# Predictions of a model fitted to DFT for materials that may not exist

## Sc6InAs2S3 [C2/m]
ML-DFT (r2SCAN) results
K/G: 1.62

## Mo2La5O12 [Pmn21]
ML-r2SCAN+U results
K/G: 2.48

## LiCe3SiS7 [P63]
ML-DFT (r2SCAN) results
K/G: 1.76

## Sn8Ge3Te4Se [R-3m]
ML-r2SCAN+rVV10 results
K/G: 1.74